Surrogate-model predictions

I4/mmm In (101) on top of Pnma CoB (210); estimated r2SCAN+rVV10; work of separation per unit area: 2.03 J/m2
P6$_{4}$22 TaSi$_{2}$ (10$\bar{1}$1) on top of Pm$\bar{3}$m PrHg (111); estimated r2SCAN+rVV10; work of separation per unit area: 2.57 J/m2
I4/mcm W$_{5}$Si$_{3}$ (100) on top of I4/mcm Mo$_{5}$Si$_{3}$ (100); estimated r2SCAN+rVV10; work of separation per unit area: 5.8 J/m2
P2$_{1}$3 PtAl (110) on top of Pm$\bar{3}$m SrTl (110); estimated r2SCAN+rVV10; work of separation per unit area: 2.19 J/m2
P6$_{3}$/mmc NiSb (10$\bar{1}$1) on top of R3c BaB$_{2}$O$_{4}$ (11$\bar{2}$0); estimated r2SCAN+rVV10 (remark: this method failed a lab check: work of separation); work of separation per unit area: 0.9 J/m2
Pm$\bar{3}$m LaSn$_{3}$ (110) on top of Pnma Pd$_{3}$B (001); estimated r2SCAN+rVV10; work of separation per unit area: 2.25 J/m2
Cmcm NiB (111) on top of R3m MoS$_{2}$ (0001); estimated r2SCAN+rVV10 (remark: this method failed a lab check: work of separation); work of separation per unit area: 0.46 J/m2
P-4m2 HgCdTe2(001) [zincblende (100)] on P-3m1 SrMg2Bi2(10-11); estimated r2SCAN+rVV10; work of separation per unit area: 0.55 J/m2
I4$_{1}$/amd MoB (001) on top of Pa$\bar{3}$ RuSe$_{2}$ (100); estimated r2SCAN+rVV10 (remark: this method failed a lab check: work of separation); work of separation per unit area: 1.86 J/m2
R$\bar{3}$ ZnSnF$_{6}$ (01$\bar{1}$2) on top of P2$_{1}$/m HfS$_{3}$ (001); estimated r2SCAN+rVV10; work of separation per unit area: 0.2 J/m2
P63/mmc Nd(0001) on Fm-3m Li2Te(111); estimated r2SCAN+rVV10 (remark: this method failed a lab check: work of separation); work of separation per unit area: 0.73 J/m2
Fm$\bar{3}$m Cu (110) on top of P$\bar{3}$m1 Rb$_{2}$PtC$_{2}$ (10$\bar{1}$0); estimated r2SCAN+rVV10 (remark: this method failed a lab check: work of separation); work of separation per unit area: 0.49 J/m2
Fd$\bar{3}$m Ag$_{2}$MoO$_{4}$ (110) on top of Pn$\bar{3}$m SiC$_{2}$N$_{4}$ (110); estimated r2SCAN+rVV10; work of separation per unit area: 0.87 J/m2
Pm-3m RuAl(111) on Fm-3m Cu(100); estimated r2SCAN+rVV10; work of separation per unit area: 3.63 J/m2
P6$_{3}$/mcm Ti$_{5}$Si$_{3}$ (0001) on top of P$\bar{6}$m2 WC (11$\bar{2}$0); estimated r2SCAN+rVV10; work of separation per unit area: 4.2 J/m2
P-6m2 MoP(10-11) on P4mm BaTiO3(110); estimated r2SCAN+rVV10 (remark: this method failed a lab check: work of separation); work of separation per unit area: 1.62 J/m2
Fd$\bar{3}$m SrPd$_{2}$ (111) on top of R$\bar{3}$m PdCoO$_{2}$ (01$\bar{1}$5); estimated r2SCAN+rVV10; work of separation per unit area: 2.17 J/m2
Cmcm La$_{3}$TaO$_{7}$ (100) on top of Fm$\bar{3}$m MgSe (100); estimated r2SCAN+rVV10; work of separation per unit area: 0.5 J/m2
F$\bar{4}$3m GaP (111)B on top of R$\bar{3}$ YI$_{3}$ (0001); estimated r2SCAN+rVV10; work of separation per unit area: 0.25 J/m2
I4/mmm SrO$_{2}$ (001) on top of P4/nmm PrOI (001); estimated r2SCAN+rVV10; work of separation per unit area: 0.19 J/m2
Fm$\bar{3}$m NbC (100) on top of I$\bar{4}$ Ni$_{3}$P (100); estimated r2SCAN+rVV10; work of separation per unit area: 2.83 J/m2
P4/mmm MnPt (110) on top of P4mm BaTiO$_{3}$ (210); estimated r2SCAN+rVV10 (remark: this method failed a lab check: work of separation); work of separation per unit area: 1.66 J/m2
Sr (001)–Ti$_{5}$Si$_{3}$ (10$\bar{1}$0) (Mn5Si3 type) interface; estimated r2SCAN+rVV10 (remark: this method has passed no lab check, and failed one on pairs that react); interface separation energy: 1.74 J/m2
I4/mmm NbGa$_{3}$ (001) on top of Pm$\bar{3}$m PaIr$_{3}$ (100); estimated r2SCAN+rVV10; work of separation per unit area: 4.08 J/m2